Estimates for ideal, clean interfaces

Q: What does ML-r2SCAN+rVV10 give for GaPO4(10-12) (P3_121) covered by Cu(110) (Fm-3m) (remark: this method failed a lab check: work of separation)?
A: The work of separation per unit area is 1.54 J m⁻².